# A fitted model's guesses for known or invented materials (not simulated directly)

| formula | symmetry | case | functional | remark | result |
|---|---|---|---|---|---|
| FrAg$_{2}$Au$_{3}$F$_{12}$ | I4/mcm | - | ML-DFT-r2SCAN | - | formation enthalpy -1.48 eV atom⁻¹ |
| YGe deposited on H-terminated diamond(110) | - | - | ML-r²SCAN with HSE06 band edges | this method failed a lab check | Schottky barrier Φ$_{n}$ 4.17 eV |
| YVO$_{4}$(110)–Ir(001) interface | - | - | ML-r²SCAN+rVV10 with HSE06 band edges | - | Schottky barrier Φ$_{n}$ 0.75 eV |
| FeNi$_{3}$ | Pm$\bar{3}$m | - | ML-r²SCAN, quasi-harmonic to first order | - | average linear CTE at room temperature (r2SCAN) 10.5 ppm/K |
| Ce$_{4}$Co$_{3}$O$_{10}$ | P$\bar{3}$m1 | - | ML-DFT-r2SCAN | - | modulus of elasticity in shear 58 GPa |
| ScKSe2 | R3m | interstitial K | ML-r²SCAN+rVV10 with HSE06 band edges | further charges may be stable | acceptor level (-/0) above E$_{v}$ 2.31 eV |
| GeSi2Se6 | Ibam | (110) surface | ML-r²SCAN+rVV10 | - | IP 5.89 eV |
| amorphous Nb-Sc-O (cation ratio Nb:Sc = 95:5) | - | - | ML-r²SCAN+rVV10 | a learned potential made the glass | E-modulus 66 GPa |
| Sn$_{7}$F$_{16}$ | R$\bar{3}$ | - | ML-r²SCAN+U | without LO-TO splitting | highest Γ-point phonon frequency 531 cm-1 |
| KHIF$_{7}$ | P$\bar{1}$ | neutral V$_\text{K}$, in the potassium-rich limit | ML-DFT-r2SCAN | - | defect formation enthalpy ΔH$_{f}$ 7.44 eV |
| Hg$_{x}$Mg$_{1-x}$S (x = 0.625)/AlAs heterostructure on a (110) GaAs$_{0.5}$Sb$_{0.5}$ substrate | - | - | ML-HSE06 + SOC | this method failed a lab check | electron barrier from the first layer into the second layer 1.12 eV |
| Bi$_{2}$Te$_{2}$S | R3m | V$_\text{S}$, at the allowed chemical potentials that minimize its formation energy | ML-r²SCAN+rVV10 with HSE06 band edges | further charges may be stable | defect formation energy at mid-gap 0.56 eV |
| In$_{x}$Ga$_{1-x}$P (x = 0.5)/AlAs$_{1-x}$P$_{x}$ (x = 0.6875) heterostructure on a (001) ZnSe substrate | - | - | ML-HSE06 + SOC | this method failed a lab check | hole barrier from the first layer into the second layer 0.30 eV |
| Sb$_{2}$Au$_{7}$Al$_{2}$B$_{8}$ | I$\bar{4}$m2 | (114)-oriented surface | ML-DFT-r2SCAN | - | vacuum work function 4.92 eV |
| Ag$_{3}$Ge$_{3}$Te$_{8}$Au$_{6}$O$_{4}$ | I$\bar{4}$2m | - | ML-r²SCAN+rVV10 | - | formation enthalpy -0.31 eV atom⁻¹ |
| crystalline AuAlC$_{2}$/a-HfO$_{2}$ | - | - | ML-DFT-r2SCAN | a learned potential made the glass; this method failed a lab check | WF_eff 4.06 eV |